Surrogate-model predictions

The +1 state of S on interstitial sites in SiC in F-43m (3C) was studied in estimated r2SCAN, where its migration barrier equals 1.87 eV.
Ge interstitial, q = 0 in Sc2O3 (bixbyite) was studied in ML-r2SCAN, where its migration energy equals 1.15 eV.
Mo hopping via vacancies in ZnO in P63mc (wurtzite, on Zn's site, paired with a vacancy of Zn, charge -2) was studied in ML-estimated HSE06, where its kinetic barrier to long-range diffusion equals 1.56 eV.
Within ML-predicted r2SCAN, interstitial vanadium diffusion in ZnTe (zinc telluride) (triply positive) is found to have a migration barrier of 1.23 eV.
The interstitial Ga atom [0] in wurtzite BeO was studied in ML-estimated r2SCAN, where its migration barrier equals 1.05 eV.
Within ML-estimated HSE06, interstitial Pd in the +3 charge state in Ga2O3 in C2/m (β-phase) is found to have a migration energy of 0.96 eV.
Zirconium migration by the vacancy mechanism in CoSi2 in Fm-3m (fluorite-type, on Si's site, paired with a vacancy of Si) was studied in ML-predicted r2SCAN, where its diffusion barrier equals 2.03 eV.
Within estimated r2SCAN, vacancy-assisted Zn on Ti sites (with V_Ti) carrying total charge -6 in rutile TiO2 is found to have a migration barrier of 1.6 eV.
Within estimated r2SCAN, the +4 state of Mn_i in HfSiO4 (zircon-type) is found to have a long-range migration barrier of 0.79 eV.
Zr interstitial in charge state +4 in AlAs in F-43m (zinc-blende) was studied in ML-estimated HSE06, where its long-range migration barrier equals 2.2 eV.
Substitutional Ta on the La sublattice diffusing with a La vacancy in the -1 charge state in hexagonal La2O3 was studied in ML-estimated HSE06, where its migration energy equals 2.02 eV.
The +3 state of interstitially diffusing N in SiO2 in P3221 (α-quartz) was studied in estimated HSE06, where its hopping barrier for long-range diffusion equals 1.31 eV.
Within ML-estimated HSE06, vacancy-mediated Se diffusion in Y2O3 in Ia-3 (bixbyite, on O's site, paired with a vacancy of O, charge +2) is found to have a hopping barrier for long-range diffusion of 2.11 eV.
Within ML-hybrid DFT (HSE06), vanadium hopping between interstitial positions in rhombohedral YOF (q = +2) is found to have a migration barrier of 2.05 eV.
Within estimated r2SCAN, Sb atom at an interstitial site carrying total charge +1 in wurtzite AlN is found to have a diffusion barrier of 1.54 eV.
Within ML-estimated r2SCAN, F_i, q = +1 in Cu2O in Pn-3m (cuprite) is found to have a kinetic barrier to long-range diffusion of 0.97 eV.
Within ML-estimated r2SCAN, calcium migration by the vacancy mechanism in C in Fd-3m (diamond-cubic, on C's site, paired with a vacancy of C, charge -4) is found to have a hopping barrier for long-range diffusion of 7.52 eV.
Si hopping via vacancies in CaF2 in Fm-3m (fluorite-type, on Ca's site, paired with a vacancy of Ca, charge 0) was studied in ML-estimated HSE06, where its migration barrier equals 1.97 eV.
Migration of interstitial Si in BAs in F-43m (zinc-blende, charge +2) was studied in ML-r2SCAN, where its long-range migration barrier equals 1.58 eV.
Within ML-estimated r2SCAN, Y_int with charge +1 in BN in F-43m (zinc-blende) is found to have a hopping barrier for long-range diffusion of 2.01 eV.
Manganese migration by the interstitial mechanism in LiTaO3 in R3c (rhombohedral, charge +3) was studied in ML-predicted r2SCAN, where its migration barrier equals 1.84 eV.
Within ML-predicted r2SCAN, the interstitial Na atom, q = +1 in ZrO2 (monoclinic) is found to have a migration barrier of 2.4 eV.
C migration by the interstitial mechanism in Si in Fd-3m (diamond-cubic, charge +2) was studied in estimated r2SCAN, where its rate-limiting migration barrier equals 0.78 eV.
Si migration by the interstitial mechanism in HfO2 in Pca21 (polar orthorhombic, charge +2) was studied in ML-estimated r2SCAN, where its migration enthalpy equals 1.62 eV.